A fitted model's guesses (not calculations):

| Crystal | Theory | Remark | Electron barrier [eV] |
|---|---|---|---|
| RuO2 contact to 4H-SiC(000-1) | ML-r²SCAN with HSE06 band edges | this method failed a lab check | 2.0 |
| Rh2Ge contact to SiGe(110) | ML-r²SCAN with HSE06 band edges | this method failed a lab check | 0.8 |
| PtGe2 contact to diamond(001) | ML-r²SCAN with HSE06 band edges | this method failed a lab check | 4.7 |
| Gd5Si3 contact to β-Ga2O3(100) | ML-r²SCAN with HSE06 band edges | this method failed a lab check; 4f levels left out | 0.1 |